Estimates, from a fitted model

# ML-estimated linear thermal expansion coefficient [10⁻⁶ K⁻¹]; ML-estimated thermal conductivity λ [W m⁻¹ K⁻¹]; ML-estimated melting point [K]
MnCoF$_{5}$ = 14.6 2.5 1020
Yb2Be3Pb6O18 [P6/mcc] = 7.5 2.5 1531
Pt$_{0.98}$Mg$_{0.02}$ [Fm$\bar{3}$m, no. 225] = 9.2 58 1944
Bi4Au2O7.2Se1.8 = 12.2 1.1 1073
Si4Ru = 8.2 10 1500
ZnH2 = 22.7 5.0 417
lead(IV) bromide = 32.3 0.55 394
PrYO$_{3}$ = 9.5 2.4 2425
Ga3CuSe4 = 9.2 3.9 1285
K0.95Cs0.05F = 33.4 3.8 1098
NaNdO2 = 14.9 3.6 2110
Lu$_{3}$Cr$_{6}$GaSi$_{3}$O$_{18}$ = 7.3 2.7 1915
Y3FePb2S2O14 = 9.6 1.8 1379
PtCr$_{3}$B$_{4}$ = 9.1 15 1963
Mo$_{0.5}$V$_{0.5}$ = 7.4 100 2358
CuAgF3 [Pm-3m] = 15.5 1.5 900
Rb5LiZnSi2O8 = 20.9 0.9 1249
Ca0.9Tm0.1Cd = 20.6 35 1048
Rb$_{7}$TaAs$_{4}$ = 30.7 0.64 1002
Cr$_{1.46}$Ga$_{0.54}$O$_{3}$ [R$\bar{3}$c, no. 167] = 7.5 7.4 2295
B$_{0.4}$Fe$_{0.6}$O$_{3}$H$_{3}$ = 17.2 3.0 690
CsGd(WO$_{4}$)$_{2}$ = 12.1 2.5 1521
GaRhSO$_{6}$ = 7.5 5.8 1216
ScLa2Si = 10.3 4.7 1489